Q: What does ML-r2SCAN+rVV10 with HSE06 band edges give for a film of ZnSiN₂(010) on K₂PtS₂(011)?
A: The conduction offset (film less substrate) is 1.35 eV.

Q: What does ML-r2SCAN+rVV10 with HSE06 band edges give for a film of Ba₂HfS₄(001) on AlP(110)?
A: The conduction offset (film less substrate) is -1.28 eV.

Task: estimate the ML-r2SCAN+rVV10 with HSE06 band edges result for a film of Pb₂ZrTiO₆(100) [perovskite (110)] on monoclinic Ga₂O₃(100).
Answer: conduction offset (film less substrate) 0.39 eV

Task: estimate the ML-r2SCAN+rVV10 with HSE06 band edges result for a film of KBrO₃(112̄0) on BeSe(100), coincidence cell 2.
Answer: conduction offset (film less substrate) -1.36 eV

Task: estimate the ML-r2SCAN+rVV10 with HSE06 band edges result for a film of PbBi₂S₄(100) on cubic CdS(111)A.
Answer: conduction offset (film less substrate) -0.67 eV

Q: What does ML-r2SCAN+rVV10 with HSE06 band edges give for a film of SiC(110) (F4̄3m) on Bi₂O₂Se(101)?
A: The conduction offset (film less substrate) is 1.18 eV.

Task: estimate the ML-r2SCAN+rVV10 with HSE06 band edges result for a film of P(010) on LaAsTe(001).
Answer: conduction offset (film less substrate) -0.08 eV

Q: What does ML-r2SCAN+rVV10 with HSE06 band edges give for Fm-3m Ar(110) on Pnma Sb2Se3(100)?
A: The conduction offset (film less substrate) is 3.64 eV.